These calculated values have been blurred a little, so none is exact

diamond-cubic Ge (space group Fd-3m), Si replacing a Ge atom next to a missing Ge atom by approximate HSE06 -> binding energy (attraction positive) for Si_Ge(0) + v_Ge(0) → Si_Ge–v_Ge(0) 0.37 eV
diamond cubic Si (space group Fd-3m), Ge_Si substitution paired with a H_i interstitial by approximate HSE06 -> binding energy (positive if they attract) (between neutral defects) -0.05 eV